Si$_{53}$Se$_{13}$S$_{34}$ glass; ML-r2SCAN+D3 (remark: a learned potential made the glass); formation energy -0.36 eV/atom
Ni (001) on ScPO$_{4}$ (100); ML-r2SCAN+rVV10 with HSE06 band edges; electron barrier 2.20 eV
C16H18Cl2N2O10Ag [P-1]; ML-r2SCAN+rVV10; hole mass 12.5 m_e
Ga(010) on In2O3(0001) (corundum structure); ML-r2SCAN+rVV10 with HSE06 band edges; electron barrier -0.58 eV